* K2NbBr6 (potassium hexabromoniobate(IV)) [No. 14], (0 1 0) face, from the bulk band edges: ML-HSE06 electron affinity 4.48 eV
* K2Se3 (potassium triselenide) [No. 71], (1 1 2) face, from the bulk band edges: ML-HSE06 electron affinity 3.20 eV
* CaLa2PdO5 [No. 127], (1 0 0) face, from the bulk band edges: ML-HSE06 electron affinity 0.21 eV
* LiFeO2 (lithium iron(III) oxide) [No. 194], (11-20) face, from the bulk band edges: ML-HSE06 electron affinity 3.10 eV
* SrYO2(O2) [No. 8], (2 0 1) face, from the bulk band edges: ML-HSE06 electron affinity 3.81 eV
* CdSrMn2O6 [No. 123], (1 0 0) face, from the bulk band edges: ML-HSE06 electron affinity 4.98 eV
* Ga2TaO5 [No. 7], (1 0 -2) face, from the bulk band edges: ML-HSE06 electron affinity 3.40 eV
* Be(AsF6)F [P-1], (032) surface, from the bulk band edges: ML-r2SCAN electron affinity 4.89 eV
* Na2In2B2P4O16(OH)2 [No. 2], (0 1 1) face, from the bulk band edges: ML-r2SCAN electron affinity 3.16 eV
* Mg24TeS21O2 [F-43m], (100) surface, from the bulk band edges: ML-HSE06 electron affinity 2.68 eV
* Li3Al(HPO4)(PO4)(OH) [No. 12], (3 1 -2) face, from the bulk band edges: ML-r2SCAN electron affinity 0.81 eV
* ordered Sr0.5Ca0.5CrO4 [No. 119], (0 0 1) face, from the bulk band edges: ML-HSE06 electron affinity 4.63 eV
* CN [Pmn21], (010) surface, from the bulk band edges: ML-HSE06 electron affinity 2.12 eV
* Ag2HgPSe2O2 [No. 5], (1 0 0) face, from the bulk band edges: ML-r2SCAN electron affinity 4.51 eV
* AcFeN2 [No. 152], (10-11) face, from the bulk band edges: ML-r2SCAN electron affinity 2.25 eV
* MgGeO3 (magnesium metagermanate) [No. 148], (10-14) face, from the bulk band edges: ML-r2SCAN electron affinity 3.43 eV
* Mg2AlO2N [No. 36], (3 1 0) face, from the bulk band edges: ML-HSE06 electron affinity 1.34 eV
* Ba3P2Se8 [No. 166], (01-18) face, from the bulk band edges: ML-HSE06 electron affinity 3.56 eV
* olivine-type Ca2SnS4, (1 1 0) face, from the bulk band edges: ML-HSE06 electron affinity 3.69 eV
* MgV2O4 [Fd-3m], (111) surface, from the bulk band edges: ML-HSE06 electron affinity 1.51 eV
* AcGeBO5 [No. 152], (10-10) face, from the bulk band edges: ML-r2SCAN electron affinity 2.49 eV
* Mg2Ti3O8 [P4332], (210) surface, from the bulk band edges: ML-r2SCAN electron affinity 3.90 eV
* BaSiF6 (barium fluorosilicate) [No. 166], (11-20) face, from the bulk band edges: ML-r2SCAN electron affinity 0.70 eV
* BaZrBr6 [C2/m], (010) surface, from the bulk band edges: ML-HSE06 electron affinity 4.15 eV
* ordered CuIn0.5Ga0.5Te2 [No. 121], (1 1 0) face, from the bulk band edges: ML-r²SCAN+rVV10 electron affinity 4.50 eV
* AlTi3N5 [No. 2], (0 0 1) face, from the bulk band edges: ML-r2SCAN electron affinity 4.46 eV
* Ba7NaCoCu7N8 [No. 4], (1 1 0) face, from the bulk band edges: ML-r2SCAN electron affinity 1.96 eV
* LiCuRhF6 [No. 15], (1 1 3) face, from the bulk band edges: ML-r²SCAN+U electron affinity 6.03 eV
* RbBa4Sb3O [No. 140], (1 1 2) face, from the bulk band edges: ML-HSE06 electron affinity 0.87 eV
* AlGeSbO6 [P42nm], (100) surface, from the bulk band edges: ML-HSE06 electron affinity 5.63 eV
* Mg6Al2Sn3O15 [No. 139], (1 0 1) face, from the bulk band edges: ML-r2SCAN electron affinity 3.00 eV
* Ga2SiSe [No. 122], (0 0 1) face, from the bulk band edges: ML-HSE06 electron affinity 3.39 eV